A machine-learned model estimated all of the following values to approximate the stated functional; they are not calculations or measurements. Some random noise has been added.

[ML-estimated HSE06] The defect-pair binding energy (all species neutral, positive for attraction) for Re occupying one Hf site as a nearest neighbour of an extra Cu atom between lattice sites in Hf0.5Zr0.5O2 in hafnia's polar orthorhombic form, with Hf and Zr in alternate (001) planes is 3.88 eV.
The ML-estimated HSE06 functional places the pair stabilization energy (energy saved by combining two neutral defects into a neutral complex) for the 1NN complex of O on the S sublattice with the Si_S substitutional defect in MoS2 (P63/mmc) at 0.2 eV.
Within the ML-estimated HSE06 approximation, the defect-defect binding energy for a single Ru atom replacing Zn in the first coordination shell of an interstitial Li atom in ZnTe (remark: all defects neutral) takes the value 0.83 eV.
With ML-estimated HSE06, the defect-pair binding energy (all species neutral, positive for attraction) for Al2O3 (C2/m) containing substitutional C on the Al site and a single Ru atom replacing Al as nearest neighbours is 0.9 eV.
The entry for Al2O3 (R-3c) with an extra B atom between lattice sites sitting right next to one Au atom in place of a host Al atom records the ML-estimated HSE06 pair binding strength (energy by which the neutral pair lies below its separate neutral constituents) as 7.6 eV.
For the pair binding energy (energy of the isolated neutral defects minus that of the neutral pair) of the N_O substitutional defect with one Ta atom in place of a host Sn atom as its nearest neighbour in rutile SnO2, ML-estimated HSE06 yields about 1.8 eV.
Evaluating the neutral-state binding energy for the first-neighbour pair formed by the Sb-on-C substitution and a single Mg atom replacing Si in SiC (F-43m) with ML-estimated HSE06 gives 2.4 eV.
ML-estimated HSE06 defect-defect binding energy for the 1NN complex of the N interstitial with a single Ru interstitial in ZnS (remark: all defects neutral): 3.9 eV.
For 3C-SiC containing Mn at an interstitial site and a single F interstitial as nearest neighbours, the defect-pair binding energy (all species neutral, positive for attraction) at the ML-estimated HSE06 level of theory is 2.5 eV.
ML-estimated HSE06 pairwise binding energy for the 1NN complex of F at a site normally held by As with a single Li interstitial in zinc-blende AlAs (remark: all defects neutral): 0.50 eV.
ML-estimated HSE06 | the Br-on-S substitution next to one Bi atom in place of a host W atom in monolayer WS2 | neutral binding energy (referenced to the two isolated neutral defects, positive if pairing is favoured) | 2.1 eV
For the nearest-neighbour configuration of a vacancy left by a missing Hf atom and Ag at a site normally held by Si in HfSiO4, the ML-estimated HSE06 defect binding energy (pair and separate parts all uncharged, positive means bound) is 2.1 eV.
For H at an interstitial site paired with an interstitial vanadium atom at nearest-neighbour distance in SnO (P4/nmm), ML-estimated HSE06 gives the defect-pair binding energy (all species neutral, positive for attraction) as 0.7 eV.
Modelling the Ca-on-Zn substitution paired with one Cr atom in an interstitial position at nearest-neighbour distance in ZnO (P63mc) with ML-estimated HSE06, one finds that the neutral-pair binding energy is about 0.60 eV.
Our ML-estimated HSE06 estimate of the pairing energy (isolated neutral defects minus neutral pair, positive if bound) for the O_i defect directly beside the H-on-S substitution in bulk 2H-MoS2 is 2.8 eV.
Applied to the 1NN complex of As occupying one O site with one Na atom in an interstitial position in SnO (P4/nmm), ML-estimated HSE06 gives the association energy (energy released on pairing, with all species neutral) as about 1.3 eV.
The ML-estimated HSE06 value of the binding energy (energy released when two neutral defects form a neutral pair) for zinc-blende ZnSe containing a single Sb atom replacing Zn and a single Cu interstitial as nearest neighbours is 0.8 eV.
